These calculated values have been blurred a little, so none is exact.

The approximate r2SCAN meta-GGA E$_b$ (solute–vacancy, positive = attractive) for the Nb–vacancy pair moving on the Ag sublattice in fcc Ag is about 0.01 eV.
The approximate r2SCAN (Ansatz, on a learned potential's structure, mesh ang: 32) result for the mean segregation energy ΔE$_{seg}$ per point defect of a (20-23) grain boundary in Ru with O in hole 3 is about -0.84 eV.
Note that the approximate r2SCAN meta-GGA transition level ε(0/-2) measured from the VBM for Sc on Hf's site next to Y on Hf's site in HfZrO4 (Pc, an ordered alloy) is about 0.31 eV.
Approximate r2SCAN meta-GGA puts the migration barrier in the (0 0 1) plane for Cl migration by the vacancy mechanism in WSe2 (P63/mmc, bulk 2H, on Se's site, paired with a vacancy of Se, charge +1) at 3.3 eV.
System: Ga in place of Ge or Si at the interface of Si0.75Ge0.25 on Si(001) (1.69×10¹⁴ per cm²) (remark: the alloy is an ordered stand-in); functional: approximate HSE06 hybrid DFT; solute partitioning energy from silicon into Si$_{0.75}$Ge$_{0.25}$: -0.3 eV.
Evaluating the φ$_{Bn}$ for R-3m Y$_2$C(0001) on top of R-3m SrCN$_2$(01-12) (remark: this method failed a lab check: a barrier's change between two metals on one substrate) with approximate r2SCAN+rVV10 with HSE06 band edges gives about 1.31 eV.
Turning to the amorphous HfO$_2$/crystalline HfTiC$_2$ interface, with 4.5 interfacial O atoms per nm² (remark: a learned potential made the glass), the approximate r2SCAN meta-GGA unrelaxed interfacial separation energy per unit area amounts to 3.55 J/m^2.
Approximate HSE06 hybrid DFT transition level ε(-2/-3) measured down from the CBM for the Mg$_{\mathrm{Hf}}$–V$_{\mathrm{O}}$ center in monoclinic HfO$_2$ (remark: at or just beyond a band edge in HSE06): 0.0 eV.
Q: What is the approximate r2SCAN+rVV10 ideal work of separation for TiTeSe$_4$ (2L) (remark: this method failed a lab check: work of separation)? A: 0.5 J/m^2.
Approximate r2SCAN meta-GGA pair binding energy (P$_{\mathrm{Si}}^{+1}$ + V$_{\mathrm{Si}}^{-1}$ ⇌ (P$_{\mathrm{Si}}$–V$_{\mathrm{Si}}$)$^{0}$, energy cost of separating the pair) for the P$_{\mathrm{Si}}$–V$_{\mathrm{Si}}$ center in alpha-quartz SiO$_2$: about 2.7 eV.
The energy with respect to the main interfacial site when substituting for gallium in the fourth atomic layer of In$_{0.5}$Ga$_{0.5}$P obtained with approximate HSE06 hybrid DFT for Cd in place of Al, Ga or In at the interface of In0.5Al0.5P on In0.5Ga0.5P(001) (1.55×10¹⁴ per cm²) is about 0.00 eV.
Within the approximate HSE06 with spin–orbit coupling approximation, the conduction band step from Ge to In$_{0.125}$Al$_{0.5}$Ga$_{0.375}$As for Ge/In0.125Al0.5Ga0.375As on Ge(110) (remark: this method failed a lab check: barrier for electrons) takes the value about 0.32 eV.
The short answer is that the approximate HSE06 hybrid DFT metastable transition level ε(0/-1) measured down from the CBM for the Al$_{\mathrm{La}}$–Al$_{\mathrm{La}}$ center in hexagonal La$_2$O$_3$ is -0.34 eV.
In approximate r2SCAN with HSE06 band edges, the φ$_{Bp}$ associated with the 4H-SiC(000-1)–Ta$_5$Si$_3$ interface (remark: this method failed its lab check) is 1.81 eV.
Turning to P-6m2 NbN(10-10) on P2$_1$/c As$_2$Se$_3$(010) (remark: this method failed a lab check: work of separation), the approximate r2SCAN+rVV10 work of separation W$_{sep}$ amounts to about 0.28 J/m^2.
Within approximate r2SCAN+rVV10 with HSE06 band edges, the conduction band step from WSi$_2$N$_4$ to HfSSe for HfSSe on WSi2N4 comes to -2.05 eV.
For the pair binding energy (neutral defects, energy cost of separating the pair) for the N$_{\mathrm{O}}$–N$_{\mathrm{O}}$ center in orthorhombic HfO$_2$ (Pca2$_1$), the approximate HSE06 hybrid DFT value is 0.79 eV.
